Hf3Mg8TaN11 (Ibca), C on N's site
functional: ML-hybrid DFT (HSE06)
remark: further charges may be stable
trap level E_t − E_v (0/-): 0.4 eV

Mg2BeZn2Te5 (I4/m)
functional: ML-hybrid DFT (HSE06)
high-frequency relative permittivity: 6.1